Estimates, from a fitted model

For each compound: ML-estimated work function [eV]; ML-estimated bulk modulus K [gigapascals]; ML-estimated average volume per atom [Å³]
La0.45Ca0.55Si6: 4.27 90 19.2
TlBi0.7Sb0.3Te2: 4.75 36 33
SnSrO2 (space group Pnma): 4.07 55 18.4
Cd3PbO: 4.34 58 21
GaSnSe3 (space group P-31m): 5.21 34 26
Te2Cl: 5.05 23 31
PtGeS4 (space group C2/m): 5.51 42 19.8
K0.98Cs0.02: 2.26 3.2 76
ReTe2: 4.85 43 25
Cu0.06Ni0.94: 5.06 180 10.9
BiAs: 4.50 44 28
La0.7Sr0.3Te6: 4.79 31 34
O0.99Co0.01: 6.08 5.6 14.1
MnTaS3: 4.63 66 18.2
N4SiC4: 5.76 44 16.4
HfB6: 5.06 200 8.9
Au4SiC4: 4.87 72 16.0
PdNiO2: 5.28 180 10.5
SnAs2S6: 5.13 19 24
CoSi1.75Ge0.25: 4.86 180 13.1
PbSi1.4Sb0.6Te4: 5.09 28 32
Lu0.9Tb0.1 (space group P63/mmc): 3.23 48 30